Task: estimate the ML-DFT-r2SCAN result for FeZnPtCu (space group F-43m).
Answer: reflection dip wavelength λ_dip 491 nm